Neural-network predictions for materials that may not exist (not simulated directly).

Calculations on KLi2SbO4 in I-42m with ML-r2SCAN yield an effective mass of a hole (m*_h) of 4.5 m0.
With ML-r²SCAN+rVV10, we obtain for Cs2NaTl4AgBr8 in R3 an effective mass of a hole (m*_h) of 2.02 m0.